CoIr2Al4 (R-3m), (10-14) surface | ML-DFT (r2SCAN) | WF: 4.48 eV
CaHf₁₀Pb₂O₂₄ (P1, #1) | ML-DFT (r2SCAN) | predicted band gap: 1.78 eV
BaB₄O₆F₂ (P1̄, #2) | ML-DFT (r2SCAN) | static dielectric constant ε0: 5.38
PbZr2TiO8 (P2), interstitial O | ML-r2SCAN with HSE06 band edges (remark: further charges may be stable) | E(+1/0) - E_VBM: 1.38 eV